compound	space group	method	cohesive energy with spin-orbit coupling [eV/atom]
TlRbCu2F8	I422, no. 97	ML-r²SCAN	3.50